Machine-learning estimates, not calculations

## monoclinic ZrO₂, Sc–vacancy defect pair (Sc_Zr–v_Zr)
ML-predicted HSE06 results
remark: shallow levels aren't counted
(-3/-5) thermodynamic transition level above the valence band edge: 2.26 eV

## GaN, Mo–K defect pair (Mo_Ga–Kᵢ)
ML-predicted HSE06 results
remark: shallow levels aren't counted
(+3/+2) thermodynamic transition level above the valence band edge: 1.04 eV